# Estimates from a network trained on simulations for materials that may not exist (not calculations)

[ML-r2SCAN+rVV10] Cmcm HfSi2 (001)/P4/mbm Hf3Ge2 (100) (remark: this method failed a lab check): work of interfacial separation = 3.12 J m-2
[ML-HSE06 hybrid DFT] amorphous As7Sb24Te69 (remark: a learned potential made the glass): predicted band gap excluding tail states = 1.12 eV
[ML-r2SCAN meta-GGA] Y3Co4B4N3 (space group P-42m), (110) surface: E_surf = 1.88 J m-2
[ML-r2SCAN meta-GGA] Ti4Ru3Zn (space group Pmmm, no. 47): bulk modulus = 196 GPa
[ML-r2SCAN+rVV10] I-4 ZnAl2Se4 (100)/F-43m InP (100), coincidence cell 2 (remark: this method failed a lab check): work of interfacial separation = 1.66 J m-2
[ML-r2SCAN+rVV10 with HSE06 band edges] Pd(001) on MgWO4(−111) (wolframite structure): electron barrier height = 1.28 eV
[ML-r2SCAN meta-GGA] amorphous Si0.84Ta0.08Ba0.08O1.96 (remark: a learned potential made the glass): predicted electronic band gap taking tail states into account = 4.12 eV
[ML-r2SCAN+rVV10] Na3Al2GaAt12 (space group P21), (101) surface, from the bulk band edges: valence band maximum below the vacuum level = 5.93 eV
[ML-HSE06 hybrid DFT] YSc3(BO3)4 (space group P-1, no. 2), Sc-on-O antisite defect (remark: further charges may be stable): (-1/0) acceptor level above the valence band = 5.06 eV
[ML-r2SCAN meta-GGA] Mn2FeAl (space group Pmm2), (010) surface: work function φ = 4.40 eV
[ML-r2SCAN with HSE06 band edges] Ru2Si/ZnO (0001) interface (remark: this method failed a lab check): electron barrier height = -0.52 eV
[ML-r2SCAN meta-GGA] interface between Zr3Sr and HfSiO4 (remark: a learned potential made the glass; this method failed a lab check): metal gate effective work function = 3.63 eV